| formula | space group | case | functional | remark | result |
|---|---|---|---|---|---|
| CuIn2AlSe4 | I-4, no. 82 | copper self-interstitial (Cu(i)) | an ML model of the study of a defect (r²SCAN, against HSE06's band edges) | further charges may be stable | defect formation energy E_f (EF at midgap, most favorable chemical potentials) 0.8 eV |
| Ta2CdSiTeSe3 | Cm, no. 8 | vacancy on the tantalum sublattice (V(Ta)), in the growth limit that most favours this defect | ML-r²SCAN with HSE06 band edges | further charges may be stable | E_form (EF at midgap) 2.4 eV |
| Li4(H2P2O7)2·H2O | C2/c, no. 15 | hydrogen self-interstitial (H(i)), in the growth limit that most favours this defect | ML-r²SCAN with HSE06 band edges | further charges may be stable | E_form (EF at midgap) 1.4 eV |
| Lu2O2(SO4) | C2/c, no. 15 | oxygen self-interstitial (O(i)), in the growth limit that most favours this defect | ML-r²SCAN with HSE06 band edges | further charges may be stable | E_form (EF at midgap) 2.4 eV |